ML-r2SCAN, of the electrons alone, at long wavelengths predicts that DyZrTaO$_{6}$ (space group P2$_{1}$/c) has a refractive index n of 2.1.